crystal, functional, remark, electron barrier from the first layer into the second [eV]
Zn0.5625Cd0.4375Se/InAs0.6875P0.3125 on GaSb(110), ML-HSE06 + spin-orbit coupling, this method failed a lab check, -0.28
AlAs₀.₁₂₅P₀.₇₅Sb₀.₁₂₅/In₀.₃₁₂₅Al₀.₆₈₇₅As₀.₃₇₅P₀.₆₂₅ heterostructure grown on Ge₀.₉Sn₀.₁(001), ML-HSE06 + spin-orbit coupling, this method failed a lab check, 0.30
GaAs₀.₂₅P₀.₇₅/Si₀.₃₄₃₇₅Ge₀.₆₂₅Sn₀.₀₃₁₂₅ heterostructure grown on Si(001), ML-HSE06 + spin-orbit coupling, this method failed a lab check, -0.23
In₀.₆₈₇₅Ga₀.₃₁₂₅P/InP heterostructure grown on Ge(110), ML-HSE06 + spin-orbit coupling, this method failed a lab check, -0.16
In0.3125Ga0.6875P/MgS0.4375Se0.5625 on In0.9375Ga0.0625P(001), ML-HSE06 + spin-orbit coupling, this method failed a lab check, 0.52
In₀.₁₂₅Al₀.₈₇₅As₀.₅P₀.₅/GaAs₀.₃₁₂₅P₀.₆₈₇₅ heterostructure grown on AlAs₀.₃₇₅P₀.₆₂₅(001), ML-HSE06 + spin-orbit coupling, this method failed a lab check, 0.39
Si₀.₇₅Ge₀.₂₅/Cd₀.₁₈₇₅Mg₀.₈₁₂₅S heterostructure grown on Si(001), ML-HSE06 + spin-orbit coupling, this method failed a lab check, 0.25
In0.1875Ga0.8125As0.75P0.25/In0.375Ga0.625As0.9375P0.0625 on GaAs(001), ML-HSE06 + spin-orbit coupling, this method failed a lab check, -0.25
GaAs/Al0.125Ga0.875As0.25P0.75 on InP(001), ML-HSE06 + spin-orbit coupling, this method failed a lab check, 0.22
CdSe/Hg₀.₃₁₂₅Mg₀.₆₈₇₅Se₀.₁₈₇₅Te₀.₈₁₂₅ heterostructure grown on MgSe₀.₁₈₇₅Te₀.₈₁₂₅(110), ML-HSE06 + spin-orbit coupling, this method failed a lab check, 0.79
Al₀.₆₈₇₅Ga₀.₃₁₂₅As/In₀.₀₆₂₅Ga₀.₉₃₇₅As₀.₈₁₂₅P₀.₁₈₇₅ heterostructure grown on GaAs(001), ML-HSE06 + spin-orbit coupling, this method failed a lab check, -0.24
GaAs₀.₆₈₇₅Sb₀.₃₁₂₅/In₀.₃₇₅Al₀.₀₆₂₅Ga₀.₅₆₂₅As₀.₆₂₅P₀.₃₇₅ heterostructure grown on GaAs₀.₉₃₇₅P₀.₀₆₂₅(001), ML-HSE06 + spin-orbit coupling, this method failed a lab check, -0.12
In0.5Ga0.5As0.9375P0.0625/InAs on InP(110), ML-HSE06 + spin-orbit coupling, this method failed a lab check, -0.11
ZnSe₀.₈₁₂₅Te₀.₁₈₇₅/Si₀.₇₅Ge₀.₂₅ heterostructure grown on GaP(110), ML-HSE06 + spin-orbit coupling, this method failed a lab check, -0.26
GaSb/In0.4375Ga0.5625As0.25Sb0.75 on GaSb(110), ML-HSE06 + spin-orbit coupling, this method failed a lab check, -0.35
InAs0.625P0.375/In0.875Ga0.125As0.8125Sb0.1875 on InP(110), ML-HSE06 + spin-orbit coupling, this method failed a lab check, -0.10
In₀.₄₃₇₅Al₀.₅₆₂₅As₀.₅Sb₀.₅/InAs heterostructure grown on In₀.₅Al₀.₅As(001), ML-HSE06 + spin-orbit coupling, this method failed a lab check, -1.04
In₀.₇₅Ga₀.₂₅As₀.₆₈₇₅P₀.₃₁₂₅/In₀.₈₁₂₅Al₀.₁₈₇₅As heterostructure grown on GaSb(110), ML-HSE06 + spin-orbit coupling, this method failed a lab check, 0.17
Hg0.4375Cd0.5625S/InP on In0.125Ga0.875As(001), ML-HSE06 + spin-orbit coupling, this method failed a lab check, 0.77
In₀.₈₇₅Ga₀.₁₂₅As₀.₆₂₅P₀.₃₇₅/MgS₀.₅₆₂₅Se₀.₁₈₇₅Te₀.₂₅ heterostructure grown on InP(001), ML-HSE06 + spin-orbit coupling, this method failed a lab check, 1.16
Zn₀.₄₃₇₅Cd₀.₅₆₂₅Se/Hg₀.₄₃₇₅Cd₀.₂₅Mg₀.₃₁₂₅S₀.₈₇₅Se₀.₁₂₅ heterostructure grown on Zn₀.₁₂₅Cd₀.₈₇₅Se(001), ML-HSE06 + spin-orbit coupling, this method failed a lab check, -0.33
In0.5625Al0.4375As/Al0.875Ga0.125As on GaAs(001), ML-HSE06 + spin-orbit coupling, this method failed a lab check, 0.16
GaAs₀.₁₂₅Sb₀.₈₇₅/In₀.₂₅Al₀.₁₈₇₅Ga₀.₅₆₂₅As₀.₅Sb₀.₅ heterostructure grown on In₀.₇₅Al₀.₂₅As(001), ML-HSE06 + spin-orbit coupling, this method failed a lab check, -0.18
InSb/In0.125Al0.875As on InP(110), ML-HSE06 + spin-orbit coupling, this method failed a lab check, 0.55
GaAs₀.₅P₀.₅/In₀.₃₁₂₅Ga₀.₆₈₇₅As₀.₄₃₇₅P₀.₅₆₂₅ heterostructure grown on GaAs(001), ML-HSE06 + spin-orbit coupling, this method failed a lab check, -0.24
MgS₀.₁₂₅Te₀.₈₇₅/CdSe₀.₂₅Te₀.₇₅ heterostructure grown on CdSe(001), ML-HSE06 + spin-orbit coupling, this method failed a lab check, -1.10
In₀.₁₈₇₅Al₀.₆₂₅Ga₀.₁₈₇₅N/ZnO heterostructure grown on ZnO(101̄0), ML-HSE06 + spin-orbit coupling, this method failed a lab check, -0.48
Si0.59375Ge0.40625/Si on Ge(110), ML-HSE06 + spin-orbit coupling, this method failed a lab check, -0.25
In₀.₅Ga₀.₅P/Al₀.₈₁₂₅Ga₀.₁₈₇₅As heterostructure grown on AlP₀.₅₆₂₅Sb₀.₄₃₇₅(001), ML-HSE06 + spin-orbit coupling, this method failed a lab check, 0.11
AlAs₀.₅Sb₀.₅/In₀.₃₇₅Al₀.₁₂₅Ga₀.₅As heterostructure grown on GaAs(001), ML-HSE06 + spin-orbit coupling, this method failed a lab check, -0.22
In0.125Ga0.875As/GaAs0.3125P0.6875 on GaAs(110), ML-HSE06 + spin-orbit coupling, this method failed a lab check, 0.29
In₀.₇₅Ga₀.₂₅As/Al₀.₉₃₇₅Ga₀.₀₆₂₅Sb heterostructure grown on In₀.₆₂₅Al₀.₃₇₅Sb(001), ML-HSE06 + spin-orbit coupling, this method failed a lab check, 1.42